orthorhombic AgBiZnRh$_4$ (Imma, No. 74) by ML-DFT-HSE06 -> predicted E$_{gap}$ 0.00 eV
C6Te2F12 (P21/c) by ML-DFT-HSE06 -> predicted E$_{gap}$ 2.81 eV